Surrogate-model predictions for real and hypothetical materials (not calculations).

crystal; functional; remark; n-SBH [eV]
Au(111)/single-layer SnS2; ML-r²SCAN+rVV10 with HSE06 band edges; this method failed a lab check; 0.2
Cu(100)/single-layer PtS2; ML-r²SCAN+rVV10 with HSE06 band edges; this method failed a lab check; 1.0
Ga(010)/single-layer TiS3; ML-r²SCAN+rVV10 with HSE06 band edges; this method failed a lab check; 0.2
ZrTe2/single-layer MoSe2; ML-r²SCAN+rVV10 with HSE06 band edges; this method failed a lab check; 1.2
HfSiS/single-layer WSSe (S side down); ML-r²SCAN+rVV10 with HSE06 band edges; this method failed a lab check; 0.8
TaN(110)/single-layer WSi2N4; ML-r²SCAN+rVV10 with HSE06 band edges; this method failed a lab check; 0.5
TaC(100)/single-layer SnS; ML-r²SCAN+rVV10 with HSE06 band edges; this method failed a lab check; 0.5
1T-TaSe2/single-layer GeS; ML-r²SCAN+rVV10 with HSE06 band edges; this method failed a lab check; 1.8
monolayer arsenene on Pb(100); ML-r²SCAN+rVV10 with HSE06 band edges; this method failed a lab check; 0.6
Os(0001)/single-layer α-In2Se3 (tetrahedral In down); ML-r²SCAN+rVV10 with HSE06 band edges; this method failed a lab check; 0.1
Ni(100)/single-layer Sb2Te3; ML-r²SCAN+rVV10 with HSE06 band edges; this method failed a lab check; -0.2
Sc(0001)/single-layer MoTe2; ML-r²SCAN+rVV10 with HSE06 band edges; this method failed a lab check; 0.6
Rh(100)/single-layer SnS2; ML-r²SCAN+rVV10 with HSE06 band edges; this method failed a lab check; 0.7
MoSi2(110)/single-layer GeS; ML-r²SCAN+rVV10 with HSE06 band edges; this method failed a lab check; 0.9
Ti2CCl2/single-layer α-In2Se3 (tetrahedral In down); ML-r²SCAN+rVV10 with HSE06 band edges; this method failed a lab check; 0.7
monolayer GeS on Sb(01-12); ML-r²SCAN+rVV10 with HSE06 band edges; this method failed a lab check; 1.1
NbS2/single-layer ZrS2; ML-r²SCAN+rVV10 with HSE06 band edges; this method failed a lab check; 1.1
monolayer PtS2 on Al(100); ML-r²SCAN+rVV10 with HSE06 band edges; this method failed a lab check; 1.1
Ti(0001)/single-layer GaS; ML-r²SCAN+rVV10 with HSE06 band edges; this method failed a lab check; 1.7
Ni(100)/single-layer phosphorene; ML-r²SCAN+rVV10 with HSE06 band edges; this method failed a lab check; 0.5
monolayer SnS2 on WSi2(110); ML-r²SCAN+rVV10 with HSE06 band edges; this method failed a lab check; 0.4
Hf(0001)/single-layer ZrNCl; ML-r²SCAN+rVV10 with HSE06 band edges; this method failed a lab check; -0.2
monolayer GaS on Rh(100); ML-r²SCAN+rVV10 with HSE06 band edges; this method failed a lab check; 1.0
Ir(111)/single-layer SnS; ML-r²SCAN+rVV10 with HSE06 band edges; this method failed a lab check; 1.0
monolayer ZrS3 on Co(0001); ML-r²SCAN+rVV10 with HSE06 band edges; this method failed a lab check; 0.2
monolayer BiOI on Re(0001); ML-r²SCAN+rVV10 with HSE06 band edges; this method failed a lab check; -0.6
Nb2CS2/single-layer HfSe2; ML-r²SCAN+rVV10 with HSE06 band edges; this method failed a lab check; 0.9
CoSi2(111)/single-layer MoTe2; ML-r²SCAN+rVV10 with HSE06 band edges; this method failed a lab check; 1.1
CoSi2(110)/single-layer phosphorene; ML-r²SCAN+rVV10 with HSE06 band edges; this method failed a lab check; 0.6
ZrN(100)/single-layer α-In2Se3 (octahedral In down); ML-r²SCAN+rVV10 with HSE06 band edges; this method failed a lab check; -0.5
monolayer h-BN on VS2; ML-r²SCAN+rVV10 with HSE06 band edges; this method failed a lab check; 4.0
monolayer ZrSe3 on Au(110); ML-r²SCAN+rVV10 with HSE06 band edges; this method failed a lab check; 0.3